README: all listed values are machine-learned estimates of what the stated method would give and should not be cited as calculations or measurements. Some random noise has been added.

[surrogate DFT-HSE06] The binding energy (positive means attraction) for neutral defects for selenium at the sulfur position complexed with a vanadium interstitial defect in zinc blende ZnS (F4̄3m) is about 0.84 eV.
Note that the surrogate DFT-r2SCAN segregation energy per atom (most stable interface position minus a position inside the semiconductor) for a single iron interstitial at the buried interface of Eu (bcc)-covered Si(001) (remark: an idealized interface) is -4.4 eV.
Surrogate DFT-HSE06 E_bind (energy cost of separating the pair) for neutral defects for a defect pair of a Se substitutional on N and a Si substitutional on N (SeN–SiN) in wurtzite aluminium nitride (P63mc): 4.4 eV.
For carbon at a site normally held by Si at the interface that Si(111) forms with PtIn$_2$ (remark: an idealized interface), we find the surrogate DFT-r2SCAN dopant segregation energy (best interface site relative to the semiconductor interior, negative if the interface is preferred) to be -0.7 eV.
When TiN(001) in contact with Al$_2$O$_3$(0001) (corundum type) across an interface containing 5.1 atoms of hydrogen per square nanometre (remark: not checked against measurements) is treated with surrogate DFT-r2SCAN, the separation energy per unit area (after relaxation, impurity kept on the side that minimizes the energy) is 0.3 J/m2.
When interstitial oxygen trapped by the Be4V cluster in diamond-cubic Ge (Fd-3m) is treated with surrogate DFT-HSE06, the interstitial binding energy (relative to the existing neutral cluster and a distant neutral interstitial, positive if bound) is about 4.3 eV.
Within the surrogate DFT-r2SCAN approximation, the segregation energy (minimum dopant energy over interface sites minus its energy within the semiconductor) for the tungsten interstitial placed at the ZrGe$_2$-on-Ge(110) interface (remark: an idealized interface) takes the value about -2.7 eV.
Surrogate DFT-HSE06 | the (Feᵢ + Cl(Si)) complex in Si-I | binding energy (positive if they attract) (between neutral defects) | 2.01 eV
Based on surrogate DFT-r2SCAN, the relaxed adhesion energy (work per area to split the interface, minimized over which surface keeps the impurity) for Sn(100) in contact with MnP-structured PtSi(210) across an interface containing hydrogen at a dose of 1.3e15 cm^-2 (remark: not checked against measurements) is estimated at about 0.3 J/m2.
If surrogate DFT-r2SCAN is used for an interstitial nitrogen atom at the interface that Si(110) forms with Cd (remark: an idealized interface), the resulting segregation energy per atom (most stable interface position minus a position inside the semiconductor) is -1.5 eV.
The surrogate DFT-r2SCAN interfacial dopant segregation energy for aluminum substituting for Si at the Si(001) face beneath a layer of a-HfO$_2$ (remark: an idealized interface; a learned potential made the glass) is -0.7 eV.
The surrogate DFT-HSE06 result for the binding energy (positive if they attract) (between neutral defects) of a Ni–Re defect pair ($\mathrm{Ni_{i}}$–$\mathrm{Re_{Si}}$) in 4H-silicon carbide (P6$_3$mc) is 2.8 eV.
Using surrogate DFT-r2SCAN, we find that the dopant segregation energy (best interface site relative to the semiconductor interior, negative if the interface is preferred) for nitrogen substituting for Si at the boundary between Si(110) and a film of PtTe$_2$ (remark: an idealized interface) is -1.3 eV.
For the binding energy (positive if they attract) (between neutral defects) for a complex of a substitutional iron impurity and oxygen in an interstitial position in α-germanium, the surrogate DFT-HSE06 value is about 0.2 eV.
